Panel (b): barium cobalt nickel arsenide (BaCoNiAs₂), room-temperature ML-estimated heat conductivity 2.94 W/m·K. Panel (b): zinc cadmium sulfide (Zn₀.₀₄Cd₀.₉₆S), room-temperature ML-estimated heat conductivity 6.8 W/m·K. Panel (b): La3Gd5O12, room-temperature ML-estimated heat conductivity 2.24 W/m·K. Panel (b): copper manganese sulfide (Cu₀.₉Mn₀.₁S₂), room-temperature ML-estimated heat conductivity 10.4 W/m·K. Panel (b): potassium aluminum sulfide (KAl₅S₈), room-temperature ML-estimated heat conductivity 2.59 W/m·K. Panel (b): ZnSiSb2, room-temperature ML-estimated heat conductivity 38.8 W/m·K.